Estimates, from a fitted model

# ML-estimated Debye θ [K]; ML-estimated hardness [HV]; ML-estimated ΔH_f [eV/atom]
Fe3Si0.1P0.9: 412, 800, -0.35
Ce<sub>5</sub>Ga<sub>4</sub> intermetallic (P6<sub>3</sub>/mcm): 207, 280, -0.60
strontium calcium antimonide (Sr<sub>2</sub>CaSb<sub>2</sub>): 206, 220, -1.15
NbTi<sub>2</sub> intermetallic (Fd-3m): 231, 320, -0.03
LaIrAs<sub>0.85</sub>P<sub>0.15</sub>O: 279, 631, -2.02
Ce3SeSb5: 215, 300, -1.20
cesium palladium selenide (Cs<sub>2</sub>Pd<sub>3</sub>Se<sub>4</sub>): 126, 120, -0.78
chromium germanide (Cr<sub>3</sub>Ge<sub>4</sub>): 416, 490, -0.09
SnY intermetallic: 281, 260, -0.87
HfV<sub>2</sub>Sn<sub>4</sub> intermetallic: 268, 400, -0.24
Ge<sub>5</sub>La<sub>6</sub>: 237, 340, -0.91
TiSbRh: 332, 648, -0.88
SIn<sub>2</sub>Ir: 219, 310, -0.44
CePt<sub>1.9</sub>Rh<sub>0.1</sub> intermetallic (Fd-3m): 214, 539, -1.05
Se3V7: 400, 583, -0.56
samarium rhodium nickel oxide (SmRh<sub>2</sub>Ni<sub>2</sub>O): 342, 636, -0.94
LaAs<sub>12</sub>Ni<sub>4</sub>: 351, 766, -0.39
RbCl2: 144, 37, -1.50
CaO13: 266, 190, -0.37
Ca<sub>3</sub>Sn<sub>2</sub>Ni<sub>13</sub> intermetallic: 340, 555, -0.27
MgAs<sub>6</sub>Sn<sub>6</sub> (P6/mmm): 244, 260, -0.18
hafnium zirconium nickel germanide (HfZr<sub>3</sub>Ni<sub>6</sub>Ge<sub>7</sub>): 369, 709, -0.70
GeMo: 483, 715, -0.20
copper platinum sulfide (CuPt<sub>2</sub>S<sub>2</sub>): 236, 310, -0.32
LaGe4Cu3S12: 279, 290, -0.70
Ca<sub>2</sub>Au intermetallic: 186, 150, -0.60
VNiP2: 538, 800, -0.68
CeMnGe<sub>0.8</sub>Si<sub>0.2</sub>: 278, 490, -0.64
yttrium nickel antimonide (Y<sub>8</sub>Ni<sub>3</sub>Sb<sub>18</sub>): 247, 320, -0.79
Gd<sub>10</sub>Pd<sub>0.05</sub>Ru<sub>0.95</sub>Al<sub>3</sub> intermetallic: 207, 240, -0.34
titanium palladium silicide (TiPd<sub>2</sub>Si): 261, 490, -0.75
palladium gallium fluoride (PdGaF): 267, 390, -1.42